crystal; symmetry; theory; refractive index in the long-wavelength limit
magnesium scandium sulfide (MgSc2S4); #63; ML-r2SCAN shifted to the HSE06 gap; 2.55
La2Se2S; Cmcm; ML-r2SCAN shifted to the HSE06 gap; 2.63
lanthanum arsenate (LaAsO4); #63; ML-r2SCAN shifted to the HSE06 gap; 1.76
Cs2Pb2O3; I213; ML-r2SCAN shifted to the HSE06 gap+SOC; 2.14